Formula & Space group & Case & Theory & Remark & Result \\
\hline
silicon-tellurium-selenium glass (4 at.% Si, 51 at.% Te and 45 at.% Se) & - & - & ML-r2SCAN+rVV10 & a learned potential made the glass & formation energy 0.0 eV/atom \\
Li$_2$CdTiO$_4$ & I-42m & - & ML-r2SCAN & - & bulk modulus 83 GPa \\
MgTe$_2$(100)/SrZnF$_4$(101) stack & - & - & ML-r2SCAN+rVV10 with HSE06 band edges & - & valence offset (film less substrate) 4.9 eV \\
ZnBeSe$_2$ & I-42d & Li atom occupying a Be lattice site, in the growth that favours it most & ML-r2SCAN with HSE06 band edges & further charges may be stable & formation energy with Fermi level in mid gap -0.3 eV \\